Estimated by a model fitted to DFT

With ML-r2SCAN+rVV10, we obtain for orthorhombic CoB(210) on top of hexagonal Zr(0001) an ideal work of separation of 4.59 J m⁻².
Calculations on orthorhombic IrGe(011) on top of cubic Sc3InN(100) with ML-r2SCAN+rVV10 yield an ideal work of separation of 3.08 J m⁻².
With ML-r2SCAN+rVV10, we obtain for orthorhombic Cu2MgSiSe4(010) on top of tetragonal Ag2BaGeS4(100) an ideal work of separation of 0.47 J m⁻².
Calculations on Fm-3m LaSe(100) on R32 Ni3Se2(01-12) with ML-r2SCAN+rVV10 yield an ideal work of separation of 1.17 J m⁻².